Estimates for ideal, clean interfaces

Q: What does ML-estimated r2SCAN+rVV10 give for P4/mmm CuAu(001) on P21212 Pd7Se4(010)?
A: The interface separation energy is 3 J/m².

Q: What does ML-estimated r2SCAN+rVV10 give for Cmcm SrSn(010) on I4/mmm TiAl3(101)?
A: The interface separation energy is 1.1 J/m².

Task: estimate the ML-estimated r2SCAN+rVV10 result for cubic ZrMo₂(111) on an orthorhombic Cu₃Ge(100) substrate.
Answer: interface separation energy 3.8 J/m²

Q: What does ML-estimated r2SCAN+rVV10 give for hexagonal BaAg₅(0001) on a hexagonal AuSn(0001) substrate?
A: The interface separation energy is 2 J/m².

Task: estimate the ML-estimated r2SCAN+rVV10 result for hexagonal Tm(101̄0) on an orthorhombic Ba₂ZnBi₂(010) substrate (remark: this method failed a lab check: work of separation).
Answer: interface separation energy 1.2 J/m²

Task: estimate the ML-estimated r2SCAN+rVV10 result for cubic LaZn(110) on a tetragonal Cr₅B₃(001) substrate.
Answer: interface separation energy 3.3 J/m²

Q: What does ML-estimated r2SCAN+rVV10 give for P42/mnm CrO2(100) on Fm-3m NaCl(100) (remark: this method failed a lab check: work of separation)?
A: The interface separation energy is 0.5 J/m².

Task: estimate the ML-estimated r2SCAN+rVV10 result for cubic HoMg(100) on a tetragonal Si₃Ge(112) [diamond structure (110)] substrate (remark: this method failed a lab check: work of separation).
Answer: interface separation energy 3.1 J/m²

Q: What does ML-estimated r2SCAN+rVV10 give for hexagonal Cr₂AlC(101̄0) on an orthorhombic Cu₂SnTe₃(010) substrate?
A: The interface separation energy is 1.2 J/m².

Q: What does ML-estimated r2SCAN+rVV10 give for monoclinic BaBiO₃(010) on a tetragonal AlInAs₂(100) [zincblende (110)] substrate?
A: The interface separation energy is 2.2 J/m².

Q: What does ML-estimated r2SCAN+rVV10 give for cubic YPd₃(110) on a tetragonal Bi₂MgO₆(110) substrate (remark: this method failed a lab check: work of separation)?
A: The interface separation energy is 4.6 J/m².

Q: What does ML-estimated r2SCAN+rVV10 give for the RuAl(110)/HfSi₂(101) interface (remark: this method has passed no lab check, and failed one on pairs that react)?
A: The work of interfacial separation per unit area is 3.6 J/m².